# Values estimated by a neural network (not first-principles results)

Sb2S3 in P-1 (at 300 K) was studied in ML-r2SCAN+rVV10, where its LTC along the c-axis equals 0.78 W/m-K.
Within ML-r2SCAN+U, CaPb(BO3)2 in R-3 (for T = 300 K) is found to have a LTC along the c-axis of 5.6 W/m-K.
InAlCrF6 in P312 (for T = 300 K) was studied in ML-r2SCAN+U, where its LTC along the c-axis equals 0.51 W/m-K.
Within ML-DFT-r2SCAN, BaNiGeO6 in P312 (for T = 300 K) is found to have a LTC along the c-axis of 4.9 W/m-K.
Ag2FeTcO4 in P-3m1 (for T = 300 K) was studied in ML-r2SCAN+U, where its LTC along the c-axis equals 24.2 W/m-K.
Within ML-DFT-r2SCAN, Ba3O4 in Pbam (for T = 300 K) is found to have a LTC along the c-axis of 1.64 W/m-K.
Within ML-r2SCAN+U+rVV10, CsVCl3 in Pmmn (for T = 300 K) is found to have a LTC along the c-axis of 1.13 W/m-K.
Y2Te2S in Immm (for T = 300 K) was studied in ML-r2SCAN+rVV10, where its LTC along the c-axis equals 2.53 W/m-K.
Within ML-r2SCAN+rVV10, CsYTe2 in R-3m (for T = 300 K) is found to have a LTC along the c-axis of 1.99 W/m-K.
Na2Nb4O11 in Cc (for T = 300 K) was studied in ML-DFT-r2SCAN, where its LTC along the c-axis equals 1.71 W/m-K.
Within ML-r2SCAN+U, ordered KTa0.75Nb0.25O3 in R-3m (for T = 300 K) is found to have a LTC along the c-axis of 4.3 W/m-K.
Ba2CrO4Cl in Pbcm (at 300 K) was studied in ML-r2SCAN+U, where its LTC along the c-axis equals 1.42 W/m-K.
Within ML-DFT-r2SCAN, ordered Ca2Ge0.5Si0.5 in R-3m (for T = 300 K) is found to have a LTC along the c-axis of 5.0 W/m-K.
Within ML-r2SCAN+U, GaNpO4 in Imma (at 300 K) is found to have a LTC along the c-axis of 5.4 W/m-K.
MgSc14B2S25 in P1 (for T = 300 K) was studied in ML-DFT-r2SCAN, where its LTC along the c-axis equals 3.25 W/m-K.
Gd2HfO5 in Cmcm (for T = 300 K) was studied in ML-DFT-r2SCAN, where its LTC along the c-axis equals 10.0 W/m-K.